crystal & space group & functional & remark & result \\
\hline
Na2PbCdCl6 & No. 146 & ML-r2SCAN+U+rVV10 shifted to the HSE06 gap & - & direct optical absorption coefficient α at λ = 589 nm 0 per μm \\
Sc2Nb4Si3N3 & No. 15 & ML-r²SCAN & - & reflectance (λ = 650 nm) 55 % \\
La7PtI12 & No. 12 & ML-r2SCAN+rVV10 & - & atomic volume 40 Å³ per atom \\
Sc35CuGe5Pd7Pt24 & R-3m & ML-r²SCAN & - & ρ0λ product 18 ×10⁻¹⁶ Ω m² \\
Nd3YCr4O16 & No. 1 & ML-r2SCAN+U & 4f moments left out & maximum local moment m_max 0.9 μB \\
Ti21Os3Pt16Au8 & P4/mmm & ML-r²SCAN & - & ρλ product along the least favorable axis 42 ×10⁻¹⁶ Ω m² \\
CaTi3N4 & No. 139 & ML-r²SCAN & - & lattice vibrational free energy at 200 K 63 meV atom⁻¹ \\
La2In2B6Mo2Ir3 & No. 12 & ML-r²SCAN & - & current spin polarisation P 8 % \\
Y4NTe2S & No. 10 & ML-r2SCAN+rVV10 & - & plasmonic FOM (−Re ε/Im ε) at 633 nm 0.0 \\
BaLaZnVO6 & No. 1 & ML-r²SCAN & - & r²SCAN energy gap without spin-orbit interaction 2.4 eV \\
MnCuAu & No. 100 & ML-r²SCAN & - & reflectance (λ = 650 nm) 51 % \\
ordered Sn0.5Ge0.5S & No. 160 & ML-r2SCAN+rVV10 and r2SCAN & - & maximum longitudinal piezoelectric voltage coefficient 297 mV m/N \\